SrMg2F6 (Immm, No. 71) | ML-r2SCAN shifted to the HSE06 gap | ideal solar cell efficiency for a 0.5 μm thick absorber with direct absorption only: 0.0 %
CaNa5F8 (I-4m2) | ML-r2SCAN shifted to the HSE06 gap | ideal solar cell efficiency for a 0.5 μm thick absorber with direct absorption only: 10.0 %
C13H16BNO2 (C2/c, No. 15) | ML-r2SCAN+rVV10 shifted to the HSE06 gap | ideal solar cell efficiency for a 0.5 μm thick absorber with direct absorption only: 0.0 %
BaCuTeO6 (P312) | ML-r2SCAN shifted to the HSE06 gap | ideal solar cell efficiency for a 0.5 μm thick absorber with direct absorption only: 20.3 %
CrNaRbS4 (P21/m, No. 11) | ML-r2SCAN+rVV10 shifted to the HSE06 gap | ideal solar cell efficiency for a 0.5 μm thick absorber with direct absorption only: 21.5 %
Cu3K2O6 (C2, No. 5) | ML-r2SCAN+U shifted to the HSE06 gap | ideal solar cell efficiency for a 0.5 μm thick absorber with direct absorption only: 20.1 %
C2H5ClN6PbS (P21/c) | ML-r2SCAN shifted to the HSE06 gap + spin-orbit coupling | ideal solar cell efficiency for a 0.5 μm thick absorber with direct absorption only: 0.4 %
Na3TeF (Pnma) | ML-r2SCAN shifted to the HSE06 gap | ideal solar cell efficiency for a 0.5 μm thick absorber with direct absorption only: 3.2 %
C22H42Cl4BeO6 (P-1, No. 2) | ML-r2SCAN+rVV10 shifted to the HSE06 gap | ideal solar cell efficiency for a 0.5 μm thick absorber with direct absorption only: 0.0 %
Rb(IF5)2(HF2) (I4/mcm) | ML-r2SCAN shifted to the HSE06 gap | ideal solar cell efficiency for a 0.5 μm thick absorber with direct absorption only: 0.0 %
FeHCl2 (Imma, No. 74) | ML-r2SCAN+U+rVV10 shifted to the HSE06 gap | ideal solar cell efficiency for a 0.5 μm thick absorber with direct absorption only: 2.2 %
CuK2Sb2O7 (C2/c, No. 15) | ML-r2SCAN shifted to the HSE06 gap | ideal solar cell efficiency for a 0.5 μm thick absorber with direct absorption only: 0.9 %
Ta2BaS6 (C2/m, No. 12) | ML-r2SCAN+rVV10 shifted to the HSE06 gap | ideal solar cell efficiency for a 0.5 μm thick absorber with direct absorption only: 16.0 %
C4H3Br3O2 (Pc, No. 7) | ML-r2SCAN+rVV10 shifted to the HSE06 gap | ideal solar cell efficiency for a 0.5 μm thick absorber with direct absorption only: 0.0 %
Mg10Co3Bi4At6Ir (P21, No. 4) | ML-r2SCAN+rVV10 shifted to the HSE06 gap | ideal solar cell efficiency for a 0.5 μm thick absorber with direct absorption only: 25.4 %
Zn3P6O6N8 (P-3) | ML-r2SCAN shifted to the HSE06 gap | ideal solar cell efficiency for a 0.5 μm thick absorber with direct absorption only: 0.0 %
BiAgCaSe3 (P21/m, No. 11) | ML-r2SCAN+rVV10 shifted to the HSE06 gap | ideal solar cell efficiency for a 0.5 μm thick absorber with direct absorption only: 18.1 %
Cd3Zn6Sr2O11 (Ama2, No. 40) | ML-r2SCAN shifted to the HSE06 gap | ideal solar cell efficiency for a 0.5 μm thick absorber with direct absorption only: 14.4 %
Mo8HgBa23O48 (P-1, No. 2) | ML-r2SCAN shifted to the HSE06 gap | ideal solar cell efficiency for a 0.5 μm thick absorber with direct absorption only: 0.9 %
SmNaTe2 (R-3m, No. 166) | ML-r2SCAN+rVV10 shifted to the HSE06 gap | ideal solar cell efficiency for a 0.5 μm thick absorber with direct absorption only: 3.9 %
Ca14Nb6O29 (P1) | ML-r2SCAN shifted to the HSE06 gap | ideal solar cell efficiency for a 0.5 μm thick absorber with direct absorption only: 0.2 %
C14H14Br2N2OZn (P-1) | ML-r2SCAN+rVV10 shifted to the HSE06 gap | ideal solar cell efficiency for a 0.5 μm thick absorber with direct absorption only: 3.0 %
Ac2LaRb3Te6 (C2/m, No. 12) | ML-r2SCAN shifted to the HSE06 gap + spin-orbit coupling | ideal solar cell efficiency for a 0.5 μm thick absorber with direct absorption only: 7.0 %
Cd2BaTl3Br9 (P-3m1, No. 164) | ML-r2SCAN+rVV10 shifted to the HSE06 gap | ideal solar cell efficiency for a 0.5 μm thick absorber with direct absorption only: 0.3 %
FeIn2Fr3Se2S4 (C2/c, No. 15) | ML-r2SCAN+rVV10 shifted to the HSE06 gap | ideal solar cell efficiency for a 0.5 μm thick absorber with direct absorption only: 6.9 %
C9H6BrClSe (P21/c, No. 14) | ML-r2SCAN+rVV10 shifted to the HSE06 gap | ideal solar cell efficiency for a 0.5 μm thick absorber with direct absorption only: 1.0 %
C20H24Cd2Cl4Sr2O4 (P-1, No. 2) | ML-r2SCAN+rVV10 shifted to the HSE06 gap | ideal solar cell efficiency for a 0.5 μm thick absorber with direct absorption only: 0.0 %
HfGe2O6 (C2/c) | ML-r2SCAN shifted to the HSE06 gap | ideal solar cell efficiency for a 0.5 μm thick absorber with direct absorption only: 0.0 %
Co3GaV8Ac4O32 (P-1, No. 2) | ML-r2SCAN shifted to the HSE06 gap | ideal solar cell efficiency for a 0.5 μm thick absorber with direct absorption only: 0.8 %
ScLaF6 (Fm-3m, No. 225) | ML-r2SCAN shifted to the HSE06 gap | ideal solar cell efficiency for a 0.5 μm thick absorber with direct absorption only: 0.0 %
ordered Rb0.25Cs0.75F (Cmmm, No. 65) | ML-r2SCAN shifted to the HSE06 gap | ideal solar cell efficiency for a 0.5 μm thick absorber with direct absorption only: 0.0 %
K3AlS3 (C2/m) | ML-r2SCAN+rVV10 shifted to the HSE06 gap | ideal solar cell efficiency for a 0.5 μm thick absorber with direct absorption only: 0.0 %